1. Ho2O3(110)/Ta3N5(110): ML-r2SCAN+rVV10 with HSE06 band edges (remark: 4f levels left out) VBO (Ho2O3 relative to Ta3N5) -1.89 eV